Properties predicted by machine learning for known or invented materials (not first-principles results):

Calculations on In on the Zn site in rhombohedral SeTe3Zn4 (R3m) (in the growth that favours it most) with ML-r2SCAN+rVV10 with HSE06 band edges (remark: further charges may be stable) yield a defect formation energy with EF halfway between the VBM and CBM of 0.34 eV.
With ML-r2SCAN with HSE06 band edges, we obtain for F on O's site in Ca3(BO3)2 (R-3c) (in the growth that favours it most) (remark: further charges may be stable) a defect formation energy with EF halfway between the VBM and CBM of 1.09 eV.